Within ML-r²SCAN, Cu2PdIn (I4/mcm) (remark: without LO-TO splitting) is found to have a top zone-centre optical mode of 210 cm-1.

Within ML-r²SCAN, CuTiSbS₄ (Imma) (remark: without LO-TO splitting) is found to have a top zone-centre optical mode of 352 cm-1.

Within ML-r²SCAN, FrCdNCl₂O₆ (Cm) (remark: without LO-TO splitting) is found to have a top zone-centre optical mode of 1379 cm-1.

MgZnAl₄As₄Te₂ (Pmn2₁) was studied in ML-r²SCANh (remark: without LO-TO splitting), where its top zone-centre optical mode equals 382 cm-1.

NiTeF₆ (P1̄) was studied in ML-r²SCAN (remark: without LO-TO splitting), where its top zone-centre optical mode equals 544 cm-1.

Within ML-r²SCAN+U, AcScPuO₆ (P3̄1c) (remark: without LO-TO splitting) is found to have a top zone-centre optical mode of 674 cm-1.

Within ML-r²SCAN+U, manganese disulfate (C2/m) (remark: without LO-TO splitting) is found to have a top zone-centre optical mode of 1328 cm-1.

NaMn₄O₈ (C2/m) was studied in ML-r²SCAN+U (remark: without LO-TO splitting), where its top zone-centre optical mode equals 644 cm-1.

Within ML-r²SCAN, MgVO4 (I41md) (remark: without LO-TO splitting) is found to have a top zone-centre optical mode of 897 cm-1.

FeGaSbO6 (C2/c) was studied in ML-r²SCAN+U (remark: without LO-TO splitting), where its top zone-centre optical mode equals 715 cm-1.

langasite-type strontium gallogermanate was studied in ML-r²SCAN (remark: without LO-TO splitting), where its top zone-centre optical mode equals 857 cm-1.

Hf2Ta3B6 (Cmmm) was studied in ML-r²SCAN (remark: without LO-TO splitting), where its top zone-centre optical mode equals 764 cm-1.

Cs₂MnS₂ (Immm) was studied in ML-r²SCAN (remark: without LO-TO splitting), where its top zone-centre optical mode equals 297 cm-1.

Within ML-r²SCAN, Li4Ga3Si3Te12Br (P-43n) (remark: without LO-TO splitting) is found to have a top zone-centre optical mode of 393 cm-1.

Within ML-r²SCAN, LaRuGa₃ (I4mm) (remark: without LO-TO splitting) is found to have a top zone-centre optical mode of 228 cm-1.

Within ML-PBE0, Cs2RbNbO4 (R-3) (remark: without LO-TO splitting) is found to have a top zone-centre optical mode of 831 cm-1.

Ba₄NaAuO₆ (Cmcm) was studied in ML-r²SCAN (remark: without LO-TO splitting), where its top zone-centre optical mode equals 560 cm-1.

Sc₄ZrC₄ (I4/m) was studied in ML-r²SCAN (remark: without LO-TO splitting), where its top zone-centre optical mode equals 620 cm-1.

Sr3Zr2O7 (I4/mmm) was studied in ML-r²SCANh (remark: without LO-TO splitting), where its top zone-centre optical mode equals 726 cm-1.

YSiBO₅ (P3₁21) was studied in ML-r²SCANh (remark: without LO-TO splitting), where its top zone-centre optical mode equals 1184 cm-1.

Within ML-r²SCANh, La4Sn3GeN8F4 (C2221) (remark: without LO-TO splitting) is found to have a top zone-centre optical mode of 788 cm-1.

Within ML-r²SCAN+rVV10, BeAlAsTe (R3m) (remark: without LO-TO splitting) is found to have a top zone-centre optical mode of 500 cm-1.

cadmium carbodiimide (C2) was studied in ML-r²SCANh (remark: without LO-TO splitting), where its top zone-centre optical mode equals 2111 cm-1.

Within ML-r²SCAN+rVV10, In2GeTe (I-42d) (remark: without LO-TO splitting) is found to have a top zone-centre optical mode of 244 cm-1.